Formula & Theory & Remark & Work per unit area to separate the interface into two free surfaces [J/m2] \\
\hline
NaLuS$_2$(0001)/NaI(100) stack & ML-r2SCAN+rVV10 & this method failed a lab check & 0.4 \\
Rb$_2$CaH$_4$(001)/CuInS$_2$(101) stack & ML-r2SCAN+rVV10 & this method failed a lab check & 0.5 \\